ML estimates for real and hypothetical materials.

We ran ML-DFT-r2SCAN on Ba3InH3F6 [P63/m] (at 300 K) and found that its c-axis lattice thermal conductivity is 2.31 W/(m K).
When La2S5SrZn [I4/mcm, no. 140] (at 300 K) is calculated with ML-DFT-r2SCAN, the c-axis lattice thermal conductivity is 1.12 W/(m K).
We ran ML-DFT-r2SCAN on Sb2Sr2TeZn2 [P6_3/mmc, no. 194] (at 300 K) and found that its c-axis lattice thermal conductivity is 1.83 W/(m K).
We ran ML-r²SCAN+rVV10 on AsNSn [P2_1, no. 4] (at 300 K) and found that its c-axis lattice thermal conductivity is 2.67 W/(m K).